1. indium niobium oxide (InNbO$_{4}$) (#30), (010)-oriented surface, from the bulk band edges: ML-hybrid DFT (HSE06) ionization energy 8.80 eV
2. Fm-3m TbAs(100) on Pnma Bi2S3(100): ML-r2SCAN+rVV10 with HSE06 band edges (remark: this method failed a lab check; 4f levels left out) Φ$_{Bn}$ -0.13 eV
3. lithium magnesium bromide (Li$_{2}$MgBr$_{4}$) (#65), Li-site Pr (Pr$_{\mathrm{Li}}$): ML-hybrid DFT (HSE06) (remark: further charges may be stable; 4f levels left out) acceptor ionization energy (0/−1) 5.70 eV
4. amorphous Cu70Ge16Y14 oxide: ML-r2SCAN with HSE06's shift (remark: a learned potential made the glass; this method failed a lab check) predicted Tauc optical gap 3.51 eV
5. Al$_{x}$Ga$_{1-x}$N (x = 0.875)/In$_{x}$Al$_{1-x}$N (x = 0.25) heterojunction, strained to GaN (0001): ML-HSE06 with spin–orbit coupling (remark: this method failed a lab check) valence band offset E$_{v}$(Al$_{0.875}$Ga$_{0.125}$N) − E$_{v}$(In$_{0.25}$Al$_{0.75}$N) -0.32 eV
6. Al$_{2}$Ga$_{8}$BiSb$_{2}$As$_{7}$ (#14): ML-hybrid DFT (HSE06) electronic contribution to the dielectric constant 11.9
7. cobalt (0001)/aluminum fluoride (10$\bar{1}$0) interface: ML-r2SCAN+rVV10 with HSE06 band edges Φ$_{Bn}$ 2.87 eV
8. NpH$_{2}$Br (#166), (0001)-oriented surface, from the bulk band edges: ML-r2SCAN+rVV10 ionization energy 4.96 eV
9. Sc$_{2}$S$_{2}$Se (#15): ML-r2SCAN+rVV10 predicted electronic band gap 1.41 eV
10. germanium/Si$_{1-x}$Ge$_{x}$ (x = 0.6875) heterojunction, strained to GaAs (110): ML-HSE06 with spin–orbit coupling (remark: this method failed a lab check) conduction band offset E$_{c}$(Si$_{0.3125}$Ge$_{0.6875}$) − E$_{c}$(Ge) -0.04 eV
11. film of tungsten digermanide on silicon (100), with As segregation: ML-r2SCAN with HSE06 band edges (remark: this method failed a lab check) Φ$_{Bn}$ 0.40 eV
12. ditellurium pentoxide (001) on a 4H silicon carbide (11$\bar{2}$0) substrate: ML-r2SCAN+rVV10 (remark: this method failed a lab check) work per unit area to separate the interface into two free surfaces 2.46 J/m²
13. film of IrGa on AlGaSb$_{2}$ (001): ML-r2SCAN with HSE06 band edges (remark: this method failed a lab check) Φ$_{Bn}$ 0.46 eV
14. barium cadmium sulfide (Ba$_{4}$CdS$_{5}$) (#36): ML-r2SCAN, quasi-harmonic to first order mean linear thermal expansion coefficient at room temperature from r2SCAN 13.5 10⁻⁶/K
15. ScReC2 (P63/mmc), (10-11) surface: ML-DFT (r2SCAN) specific surface energy 2.74 J/m²
16. amorphous Si38Zr35Ni22Ti5 oxide: ML-DFT (r2SCAN) (remark: a learned potential made the glass) static relative permittivity 11.3